Estimated by a model fitted to DFT

With ML-predicted DFT-HSE06, we obtain for a lithium–carbon defect pair (Liᵢ–C_{O}) in α-quartz SiO₂ (remark: shallow levels aren't counted) a transition level ε(+1/0) measured from the VBM of 3.28 eV.

Calculations on a nitrogen–germanium defect pair (Nᵢ–Ge_{Ga}) in beta-Ga₂O₃ with ML-DFT-HSE06 yield an association energy (Fermi level in the middle of the gap, isolated defects minus complex) of -0.28 eV.

With ML-DFT-HSE06, we obtain for a nickel–carbon defect pair (NiAl–CO) in alpha-Al₂O₃ in R3̄c an association energy (Fermi level at the conduction band minimum, isolated defects minus complex) of -0.8 eV.

With ML-predicted DFT-HSE06, we obtain for La on Hf's site next to Se on O's site in monoclinic HfO2 in P21/c an association energy (La_{Hf}[+1] + Se_{O}[+6] → (La_{Hf}–Se_{O})[+7], isolated defects minus complex) of 1.22 eV.

Calculations on C on O's site next to N on O's site in wurtzite BeO in P63mc with surrogate DFT-HSE06 (remark: shallow levels aren't counted) yield a transition level ε(+1/0) measured from the VBM of 3.74 eV.

With ML-predicted DFT-HSE06, we obtain for substitutional vanadium on the silicon site complexed with substitutional indium on the silicon site in 4H-SiC an association energy (In_{Si}[-1] + vanadium_{Si}[-1] → (In_{Si}–vanadium_{Si})[-2], isolated defects minus complex) of -0.42 eV.

Calculations on a potassium–carbon defect pair (Kᵢ–Cᵢ) in diamond-cubic Ge in Fd3̄m with surrogate DFT-HSE06 yield an association energy (Cᵢ[0] + Kᵢ[+1] → (Cᵢ–Kᵢ)[+1], isolated defects minus complex) of 0.64 eV.

Calculations on vanadium at an interstitial site complexed with substitutional indium in diamond cubic Si with ML-estimated DFT-HSE06 (remark: shallow levels aren't counted) yield a transition level ε(+1/0) measured from the VBM of 0.85 eV.

With estimated DFT-r2SCAN, we obtain for carbon interstitial migration in hexagonal AlN in P6₃mc (wurtzite, neutral) a migration barrier of 1.83 eV.

Calculations on nickel interstitial migration in tetragonal TiO₂ in P4₂/mnm (rutile, +1 charge state) with estimated DFT-r2SCAN yield a migration barrier of 0.5 eV.

With ML-estimated DFT-HSE06, we obtain for an yttrium–chlorine defect pair (YIn–ClAs) in CuAu-I ordered In₀.₅Ga₀.₅As in P4̄m2 (atomically ordered alloy) (remark: shallow levels aren't counted) a transition level ε(+2/0) measured down from the CBM of 0.12 eV.

Calculations on B on Si's site next to interstitial vanadium (V, which isn't a vacancy) in β-Si3N4 in P63/m with ML-estimated DFT-HSE06 (remark: shallow levels aren't counted) yield a transition level ε(+1/0) measured from the VBM of 3.11 eV.

Calculations on a sodium–copper defect pair (Naᵢ–Cu_{Zn}) in wurtzite ZnO with estimated DFT-HSE06 yield an association energy (Cu_{Zn}[0] + Naᵢ[+1] + e⁻ → (Cu_{Zn}–Naᵢ)[0], isolated defects minus complex) of 0.85 eV.

With ML-DFT-HSE06, we obtain for a tin–magnesium defect pair (SnGe–MgGe) in alpha-quartz GeO₂ an association energy (Fermi level in the middle of the gap, isolated defects minus complex) of 0.26 eV.

Calculations on tellurium interstitial migration in cubic In₂O₃ in Ia3̄ (bixbyite, +4 charge state) with ML-predicted DFT-r2SCAN yield a migration barrier of 1.7 eV.

Calculations on a vacancy–gallium defect pair (VHf–GaSi) in zircon-type HfSiO₄ with surrogate DFT-HSE06 yield an association energy (Fermi level in the middle of the gap, isolated defects minus complex) of -1.27 eV.